P-6m2 MoP(10-11) on P63/mmc Mg(0001) by ML-r2SCAN+rVV10 -> ΔΦ (MoP relative to Mg) 0.52 eV
LaNi<sub>2</sub>(100)/Cr<sub>3</sub>C(001) by ML-r2SCAN+rVV10 -> ΔΦ (LaNi<sub>2</sub> relative to Cr<sub>3</sub>C) -1.17 eV
Nb<sub>5</sub>Se<sub>4</sub>(110)/Ti<sub>2</sub>AlN(0001), fit 2 by ML-r2SCAN+rVV10 -> ΔΦ (Nb<sub>5</sub>Se<sub>4</sub> relative to Ti<sub>2</sub>AlN) -1.02 eV
Ag<sub>3</sub>Sn(100)/Rh(110) by ML-r2SCAN+rVV10 -> ΔΦ (Ag<sub>3</sub>Sn relative to Rh) -0.08 eV
TiN(100)/Ti<sub>5</sub>Te<sub>4</sub>(110) by ML-r2SCAN+rVV10 -> ΔΦ (TiN relative to Ti<sub>5</sub>Te<sub>4</sub>) -0.91 eV
P4/mmm TaRu(110) on Pm-3m ZrRu(110), fit 2 by ML-r2SCAN+rVV10 -> ΔΦ (TaRu relative to ZrRu) 0.35 eV
Pd<sub>3</sub>S(001)/Ir(110), fit 3 by ML-r2SCAN+rVV10 -> ΔΦ (Pd<sub>3</sub>S relative to Ir) -0.41 eV
Sn(100)/Ti<sub>6</sub>O(0001) by ML-r2SCAN+rVV10 -> ΔΦ (Sn relative to Ti<sub>6</sub>O) -0.52 eV
Al(110)/TiH<sub>2</sub>(101), fit 2 by ML-r2SCAN+rVV10 -> ΔΦ (Al relative to TiH<sub>2</sub>) 0.01 eV
Pm-3n Mo3Si(100) on C2 Ni5Ge3(001) by ML-r2SCAN+rVV10 -> ΔΦ (Mo<sub>3</sub>Si relative to Ni<sub>5</sub>Ge<sub>3</sub>) -0.63 eV
MgPd(110)/Nb<sub>2</sub>GaC(0001) by ML-r2SCAN+rVV10 -> ΔΦ (MgPd relative to Nb<sub>2</sub>GaC) -0.56 eV
P4/mmm NbIr(101) on Cmce CoGe2(110) by ML-r2SCAN+rVV10 -> ΔΦ (NbIr relative to CoGe<sub>2</sub>) -0.24 eV
PtSi(011)/CuAl<sub>2</sub>(110), fit 3 by ML-r2SCAN+rVV10 -> ΔΦ (PtSi relative to CuAl<sub>2</sub>) 0.53 eV
Fm-3m Fe3Al(111) on P-6m2 MoP(0001) by ML-r2SCAN+rVV10 -> ΔΦ (Fe<sub>3</sub>Al relative to MoP) -0.45 eV
TiAl<sub>3</sub>(001)/BaAg<sub>2</sub>(011) by ML-r2SCAN+rVV10 -> ΔΦ (TiAl<sub>3</sub> relative to BaAg<sub>2</sub>) 2.08 eV
PtCoO<sub>2</sub>(01-12)/Zr<sub>3</sub>O(10-11) by ML-r2SCAN+rVV10 -> ΔΦ (PtCoO<sub>2</sub> relative to Zr<sub>3</sub>O) 1.92 eV